A fitted model's guesses for possibly hypothetical materials (not simulated directly)

With ML-r2SCAN, we obtain for the (011) orthorhombic Li$_2$Ti$_3$O$_7$ surface (space group Pbcm) an ionization potential of 6.77 eV.
Calculations on cubic Tm$_2$BeZn$_3$GeTe$_8$ (space group P$\bar{4}$3m) with ML-HSEsol yield an electronic dielectric constant of 9.5.
With ML-GW (G₀W₀@r²SCAN), we obtain for triclinic Zn$_3$FeP$_4$ (space group P1) an estimated E$_g$ of 0.58 eV.
Calculations on AgMg(110) on B-ended W2B(001) (CuAl2 structure) with ML-r²SCAN+rVV10 (remark: this method failed a lab check) yield a separation work of 2.50 J/m2.
With ML-r²SCAN+U, we obtain for FeHf(AsO4)2 (space group I-4m2) (remark: without LO-TO splitting) a highest optical phonon frequency at Γ of 932 cm⁻¹.
Calculations on Na-doped Rh at 500 K with ML-r2SCAN yield a grain boundary segregation free energy of -0.77 eV.
With ML-r²SCAN with hybrid band edges, we obtain for the a-Ta$_{0.8}$Hf$_{0.2}$O$_{2.4}$/1L MoS$_2$ interface (remark: a learned potential made the glass; this method failed a lab check) a CBO (insulator − the semiconductor) of 1.28 eV.
Calculations on the BaZr$_{0.75}$Sn$_{0.25}$O$_3$/SrHf$_{0.75}$Ti$_{0.25}$O$_3$ heterojunction grown on PbSnO$_3$(001) with an ML model of a dielectric-dependent hybrid + spin-orbit coupling (remark: this method failed a lab check) yield a CBO (second layer − the first layer) of -0.74 eV.